Calculated results with some random noise added

{"compound": "rhombohedral LaAlO3", "system": "Va_{La}–Va_{O} center", "method": "approximate HSE06 hybrid DFT", "transition level above valence band (+2/+1) [eV]": -0.03}